Values estimated by a neural network for known or invented materials (not simulated directly):

When ZnS0.4375Te0.5625/InAs0.625P0.375 on In0.5Al0.5As(001) is calculated with ML-HSE06 + spin-orbit coupling (remark: this method failed a lab check), the VBM of ZnS0.4375Te0.5625 relative to InAs0.625P0.375 is -0.29 eV.
When the germanium self-interstitial in monoclinic Mg2Ge3O8 (space group C2/m, no. 12) (in the growth that favours it most) is calculated with ML-r2SCAN with HSE06 band edges (remark: further charges may be stable), the formation energy with the Fermi level at midgap is 3.10 eV.
When monoclinic Zn2SrSi2 (space group P21/m, no. 11) is calculated with ML-r2SCAN, the predicted Eg is 0.00 eV.
When P-3m1 Ta2C(0001) on I-42m Cu2CdGeSe4(001) is calculated with ML-r2SCAN+rVV10 (remark: this method failed a lab check), the work of separation per unit area is 3.00 J/m2.
We ran ML-r2SCAN with HSE06 band edges on a niobium dopant on a titanium site in cubic titanium orthosilicate (space group F-43m, no. 216) (remark: further charges may be stable) and found that its ε(0/+1) − Ev is 4.38 eV.
When Mg3Ir on amorphous HfO2 with 2 O/nm² between them is calculated with ML-r2SCAN (remark: a learned potential made the glass), the unrelaxed W_sep is 2.99 J/m2.
We ran ML-r2SCAN+rVV10 on tetragonal Hf2Ge(101) covered by trigonal ZrTe2(0001) (remark: this method failed a lab check) and found that its work of separation per unit area is 1.22 J/m2.
When orthorhombic NbCuTl2S4 (space group Fddd, no. 70) is calculated with ML-HSE06, the predicted Eg is 2.47 eV.
When the Ba0.5Pb0.5Hf0.75Ge0.25O3–BaTiO3 heterointerface, (001) orientation, at the in-plane lattice constant of KTa0.75Nb0.25O3 is calculated with an ML model of a dielectric-dependent hybrid + spin-orbit coupling (remark: this method failed a lab check), the CBM of BaTiO3 relative to Ba0.5Pb0.5Hf0.75Ge0.25O3 is -1.23 eV.
We ran ML-r2SCAN on Nb2V3Mn (space group P63/mmc) and found that its incompressibility is 194 GPa.
We ran ML-r2SCAN with hybrid band edges on B0.8Ba0.2O1.4 deposited on GaN (remark: a learned potential made the glass; this method failed a lab check) and found that its CBM of B0.8Ba0.2O1.4 relative to GaN is 3.34 eV.
We ran ML-r2SCAN on hexagonal Sr3Te2O9 (space group P63/mmc, no. 194) and found that its incompressibility is 84 GPa.
We ran ML-r2SCAN+rVV10 on orthorhombic Pt2PdLi2S4 (space group Fmmm, no. 69) and found that its mh is 0.96 mₑ.
When amorphous Zn0.55W0.31La0.09Ge0.05O1.715 is calculated with ML-r2SCAN+rVV10 (remark: a learned potential made the glass), the modulus of elasticity in tension is 61 GPa.
We ran ML-r2SCAN+rVV10 with HSE06 band edges on tetragonal SnO2(110) on tetragonal TmOI(001) (remark: 4f levels left out) and found that its VBM of SnO2 relative to TmOI is -2.34 eV.
When amorphous B28N28Nb44 (ρ = 3.587 g/cm³) is calculated with ML-r2SCAN+rVV10 (remark: a learned potential made the glass), the modulus of elasticity in tension is 537 GPa.